These calculated values have been blurred a little, so none is exact.

The approximate r2SCAN+rVV10 result for the work of interfacial separation per unit area of the interface between Bi (0001) and YF3 (111) (β-YF3 structure) (remark: this method failed a lab check: a work of adhesion's change between two substrates) is about 0.15 J m-2.
Here the segregation free energy at grain boundaries (ΔF_seg) for Mo with Cr in solid solution (550 K) is given by approximate DFT (r2SCAN) as about -0.4 eV.
Modelling manganese sitting on gallium or indium sites where the In0.25Ga0.75N layer meets the underlying GaN(0001) (2.85×10¹⁴ atoms/cm²) (remark: a nearly equal site gives another shift) with approximate hybrid DFT (HSE06), one finds that the segregation energy E_seg from the In0.25Ga0.75N interior is 0.01 eV.
[approximate hybrid DFT (HSE06)] The E_bind (neutral pair from neutral constituents, isolated defects minus complex) for the complex formed by a Ta substitutional on Mo and a N substitutional on S in 2H-MoS2 is about 0.5 eV.
Question: For H as an interstitial at the interface of In0.25Ga0.75N on GaN(0001) (2.85×10¹⁴ per cm²), what is the partition energy in In0.25Ga0.75N relative to GaN in approximate DFT (r2SCAN)? Answer: -0.62 eV.
The E_bind (Fermi energy at the conduction band edge, isolated defects minus complex) that approximate hybrid DFT (HSE06) assigns to the complex formed by Te on a lattice site and Al on a lattice site in Si-I is about 0.89 eV.
Result for Sn on In's site next to a vacancy of In in InGaZnO4 (P2/m, an ordered alloy), approximate hybrid DFT (HSE06) level, metastable E(-1/0) - E_VBM: 0.6 eV.
Estimated unrelaxed work of adhesion for the Sc (0001)/ML BiOCl contact (remark: the sheet didn't stay whole) (approximate r2SCAN+rVV10): about 5.51 J m-2.
Based on approximate r2SCAN+rVV10 with HSE06 band edges, the Schottky barrier to the valence band for Pm-3m VIr3 (110) on a Cc Cu2GeS3 (010) substrate (remark: this method failed a lab check: a barrier's change between two metals on one substrate) is estimated at 1.30 eV.
With the approximate r2SCAN+rVV10 functional, the interface separation energy for Fm-3m Co2MnGa (111) on P21/m Pt6Si5 (001) works out to about 4.48 J m-2.
With the approximate r2SCAN with HSE06 band edges functional, the Schottky barrier to the valence band for a SrVO3 contact to diamond (001) (remark: this method failed its lab check) works out to 1.76 eV.
Question: For the Ga0.0625In0.9375As/Ga0.0625Al0.9375Sb heterojunction (substrate: GaSb(001)), what is the CBO (Al0.9375Ga0.0625Sb − In0.9375Ga0.0625As) in approximate HSE06 + spin-orbit coupling? Answer: about 1.47 eV.
In this work, the E_CBM - E(0/+1) for the complex formed by the O interstitial and N on a lattice site in diamond cubic Si at the approximate hybrid DFT (HSE06) level is 0.8 eV.
The segregation energy per point defect that approximate r2SCAN (Ansatz, on a learned potential's structure, mesh ang: 32) assigns to the S-doped Σ3(111) Cu grain boundary (dopant on the compressed Cu site, large-volume Cu site vacant, 3-fold supercell) is -0.49 eV.
For the change in band lineup (In0.25Ga0.75As minus GaAs) for iron sitting on gallium or indium sites where the In0.25Ga0.75As layer meets the underlying GaAs(001) (1.56×10¹⁴ atoms/cm²), the approximate hybrid DFT (HSE06) value is 0.0 eV.
System: the InP0.1875As0.8125/InP0.3125As0.6875 heterojunction (substrate: GaSb(001)); functional: approximate HSE06 + spin-orbit coupling; CBO (InAs0.6875P0.3125 − InAs0.8125P0.1875): 0.2 eV.
For the complex formed by a Ga substitutional on In and an Al substitutional on In in bixbyite In2O3, approximate hybrid DFT (HSE06) gives the E_bind (neutral pair from neutral constituents, isolated defects minus complex) as -0.1 eV.
Approximate DFT (r2SCAN) predicts the relative energy of the most stable configuration found at 3.73 Å separation (q = +2, closest pair set to zero) for the complex formed by a Si substitutional on Ga and an O substitutional on N in wurtzite GaN (#186) to be about -0.3 eV.
